Estimated by a model fitted to DFT

A Cl atom at an interstitial site beside Be in place of one Ga atom in zinc-blende GaAs (F-43m) was studied in ML-predicted HSE06 (remark: shallow levels aren't counted), where its location of ε(-1/-2) above the valence band edge equals 1.16 eV.
A nitrogen atom occupying a carbon site paired with an O_C substitution in diamond (C) was studied in surrogate HSE06, where its binding energy (positive if they attract) (Fermi level at the valence band's top) equals 0.1 eV.
The V_O-Na_i complex in monoclinic HfO2 was studied in estimated HSE06, where its binding energy of the pair in charge state 0 equals 1.16 eV.
Within surrogate HSE06, the Ni interstitial in the first coordination shell of the N monovacancy in orthorhombic Si2N2O (remark: shallow levels aren't counted) is found to have a thermodynamic 0/-1 level above the valence band of 3.98 eV.
A complex of cadmium in place of one gallium atom and a phosphorus atom occupying a gallium site in wurtzite GaN was studied in ML-predicted HSE06, where its binding energy (positive if they attract) (Fermi level at the conduction band's bottom) equals 0.81 eV.
The Mn_Al-Si_Al pair in α-Al2O3 was studied in ML-estimated HSE06 (remark: shallow levels aren't counted), where its transition level above valence band (+2/+1) equals 1.78 eV.
Within ML-r2SCAN, the -2 state of interstitial S atoms in Y3Al5O12 (Ia-3d) (garnet) is found to have a hopping barrier for long-range diffusion of 1.15 eV.
Within surrogate HSE06, Ru(i) [+1] in zinc-blende InP is found to have a hopping barrier for long-range diffusion of 0.88 eV.
Within surrogate HSE06, Cl occupying one C site and one N atom in place of a host C atom side by side in 4H-SiC is found to have a neutral-state association energy of 1.12 eV.
Within ML-estimated HSE06, the Sb_Y-F_i pair in bixbyite Y2O3 (remark: shallow levels aren't counted) is found to have a transition level for -1/-3 relative to the VBM of 5.04 eV.
The Mg_Ga-Cu_i complex in zinc-blende GaSb was studied in ML-estimated HSE06, where its binding energy associated with Mg_Ga(-1) + Cu_i(+1) → Mg_Ga–Cu_i(0) equals 0.37 eV.
Within ML-predicted HSE06, a complex of Si substituting for Zr and In on the Zr sublattice at nearest-neighbour separation in monoclinic ZrO2 (P21/c) is found to have a pair binding energy at total charge -2 of 0.12 eV.
Within estimated HSE06, the first-neighbour pair formed by Fe occupying one Si site and Ga on the Hf sublattice in hafnon (HfSiO4) (remark: shallow levels aren't counted) is found to have a +1/0 level relative to the VBM of 0.85 eV.
Within estimated r2SCAN, F on O moving with a neighbouring V_O [+3] in rutile TiO2 is found to have a migration enthalpy of 1.1 eV.
Within surrogate r2SCAN, P-site F with an adjacent P vacancy with charge +1 in GaP (F-43m) (zinc-blende) is found to have a migration barrier of 2.62 eV.
Within estimated HSE06, the first-neighbour pair formed by the Ca_Al substitutional defect and one C atom in place of a host Al atom in wurtzite AlN (remark: shallow levels aren't counted) is found to have a -3/-4 ionization level above the VBM of 5.58 eV.